Calculated results with some random noise added

When the Zr_Hf-O_i pair in baddeleyite-type HfO2 is calculated with approximate HSE06, the binding energy (positive if they attract) (Fermi level at mid-gap) is 0 eV.
When a single Be atom replacing Si immediately neighbouring an extra H atom between lattice sites in 4H-SiC is calculated with approximate HSE06, the reaction energy gain for Be_Si(-2) + H_i(+1) → Be_Si–H_i(-1) is 2.72 eV.
When the Te_Si-N_i pair in Si-I is calculated with approximate HSE06, the binding energy with the Fermi level at mid-gap is 1.42 eV.
We ran approximate HSE06 on Sc at a site normally held by Hf next to Mg substituting for Hf in Hf0.5Zr0.5O2 in hafnia's polar orthorhombic form, with Hf and Zr in alternate (001) planes (remark: the host may rearrange around Mg_Hf(0)) and found that its binding energy (positive if they attract) (Mg_Hf(0) + Sc_Hf(-1) → Mg_Hf–Sc_Hf(-1)) is 1.02 eV.
When a complex of interstitial F and a F_i interstitial in wurtzite GaN is calculated with approximate HSE06 (remark: the host may rearrange around F_i–F_i(+1); F_i can rearrange into a lower defect), the binding energy with the Fermi level at mid-gap is 0.94 eV.
When a nearest-neighbor pair of a vacant oxygen site and a Si_Al substitution in θ-Al2O3 (C2/m) is calculated with approximate HSE06 (remark: Si_Al–v_O(-4) can rearrange into a lower defect; some electrons of Si_Al–v_O(-4) may be the host's own; Si_Al–v_O(-4) may not be converged), the pair binding energy at total charge -4 is 1.83 eV.